Q: What does ML-r²SCAN with HSE06 band edges give for substitutional oxygen on the sulfur site (O$_\text{S}$) in BaCu$_{2}$SnS$_{4}$ (space group P3$_{1}$21) (in the growth that favours it most) (remark: further charges may be stable)?
A: The formation energy E$_{f}$ of the defect with charge +1 for a Fermi level at the top of the valence band is 1.34 eV.

Q: What does ML-r²SCAN+rVV10 with HSE06 band edges give for a tungsten monovacancy (V$_\text{W}$) in K$_{2}$Tc$_{3}$WS$_{8}$ (space group P$\bar{1}$) (in the growth that favours it most) (remark: further charges may be stable)?
A: The formation energy E$_{f}$ of the defect with charge +1 for a Fermi level at the top of the valence band is 2.15 eV.

Q: What does ML-r²SCAN with HSE06 band edges give for substitutional zirconium on the beryllium site (Zr$_\text{Be}$) in BeWO$_{4}$ (space group P2/c) (in the growth that favours it most) (remark: further charges may be stable)?
A: The formation energy E$_{f}$ of the defect with charge +1 for a Fermi level at the top of the valence band is -1.31 eV.

Q: What does ML-r²SCAN with HSE06 band edges give for interstitial H in LaYB2O6 (space group P-1) (in the growth that favours it most) (remark: further charges may be stable)?
A: The formation energy E$_{f}$ of the defect with charge +1 for a Fermi level at the top of the valence band is -1.76 eV.